NaScO$_2$(0001)/rhombohedral barium titanate (11$\bar{2}$0), coincidence cell 2 by ML-r2SCAN+rVV10 with HSE06 band edges => valence band discontinuity ΔE$_v$ (positive if higher in NaScO$_2$) 1.54 eV